Task: estimate the ML-RPBE result for the (100) surface of GaLuO2 in P2/c.
Answer: DFT (RPBE) adsorption energy for S* -0.52 eV